# Neural-network predictions for known or invented materials

* a-Nb-P-La-O (cation ratio Nb:P:La = 61:32:7): ML-DFT (r2SCAN) (remark: a learned potential made the glass) static dielectric constant ε_0 15.9
* a-W₁₇.₈Zr₅.₇Hf₅.₂O₆₃.₅N₇.₈: ML-DFT (r2SCAN) (remark: a learned potential made the glass) static dielectric constant ε_0 14.2
* amorphous Bi62Nb38 oxide: ML-DFT (r2SCAN) (remark: a learned potential made the glass) static dielectric constant ε_0 29.0
* amorphous La78Al11Zr11 oxide: ML-DFT (r2SCAN) (remark: a learned potential made the glass) static dielectric constant ε_0 24.9
* a-Ba-Zr-Te-O (cation ratio Ba:Zr:Te = 53:39:8): ML-DFT (r2SCAN) (remark: a learned potential made the glass) static dielectric constant ε_0 16.3
* amorphous Hf80Ga20 oxide: ML-DFT (r2SCAN) (remark: a learned potential made the glass) static dielectric constant ε_0 17.6
* amorphous niobium-arsenic-selenium (5 at.% Nb, 6 at.% As and 89 at.% Se): ML-DFT (r2SCAN) (remark: a learned potential made the glass) static dielectric constant ε_0 9.5
* a-Ta₂₃.₃Si₁₁O₃₆.₈N₂₈.₉: ML-DFT (r2SCAN) (remark: a learned potential made the glass) static dielectric constant ε_0 17.2